* SbF3 (#129): ML-r2SCAN shifted to the HSE06 gap + SOC estimated optical absorption onset relative to Eg 0.127 eV
* RuRh4Pd5 (#123): ML-r2SCAN meta-GGA imaginary part of the interband dielectric function at 1 eV 70
* MgAg3As2Pt15 (P21): ML-r2SCAN meta-GGA total DOS at the Fermi energy calculated with SOC 0.70 per eV per atom
* Th3Sn2N2 (#12): ML-r2SCAN meta-GGA √⟨v_F²⟩ 4.57 ×10⁵ m/s